Estimates, from a fitted model

Columns: ML-estimated formation energy [eV/atom]; ML-estimated mean atomic volume [Å³]
ZnS2O5: -1.43 13.95
TbHg₂: -0.53 23.4
La₂Al: -0.32 30.4
K₃Ga₂₀: -0.13 22.1
beryllium phosphide (Be₃P₂): -0.49 12.79
CuPt₃: -0.07 14.22
AsSBr (Pnma, No. 62): -0.34 25.9
beryllium arsenide (Be₃As₂): -0.28 14.31
AlFe3Pt10: -0.35 14.45
Au2Se3 (Fdd2): 0.01 23.9
EuSbO₄ (I4₁/amd, No. 141): -2.55 13.52
Ta₀.₉₈Nb₀.₀₂B₀.₉₉₄: -0.83 11.22
CeZr₂O₆: -3.73 12.50
Cd₂Fe: 0.12 18.23
Cs₂SiP₅: -0.54 29.6
CsPbI₁.₁₁Br₁.₈₉: -1.30 41.1